Predictions of a model fitted to DFT for known or invented materials (not simulated directly).

- amorphous silicon lutetium oxide (Si0.64Lu0.36O1.82): ML-r2SCAN+rVV10 (remark: a learned potential made the glass) mass density (ρ) 4.69 g/cm^3
- Na2UF8 (space group R3): ML-HSE06 estimated VBM–CBM gap 4.78 eV
- Cd2PI (space group Pna2_1), substitutional praseodymium impurity at the cadmium site (Pr_Cd): an ML model of the study of a defect (r2SCAN, against HSE06's band edges, with one trapped carrier's self-interaction removed) (remark: further charges may be stable) defect formation energy E_f (E_F at midgap, most favorable chemical potentials) 1.28 eV
- AlSi3 (space group I4/mmm), silicon vacancy hopping, path: the easiest: ML-r2SCAN on a learned potential's paths migration energy 0.42 eV
- Ba2CeMnO5 (space group Cmc2_1), T/K = 300: ML-r2SCAN+U κ_L (isotopically pure) 2.39 W/m-K
- amorphous Si2Ta2O9 on Ga2AsSb: ML-r2SCAN with hybrid band edges (remark: a learned potential made the glass; this method failed a lab check) conduction band offset (Si2Ta2O9 minus Ga2AsSb) 2.00 eV
- Mg2RuO4 (space group P4_122), T/K = 300: ML-r2SCAN+U κ_L (isotopically pure) 18.3 W/m-K
- C11H9I5O (space group P2_1): ML-r2SCAN+rVV10 electron band mass 3.7 mₑ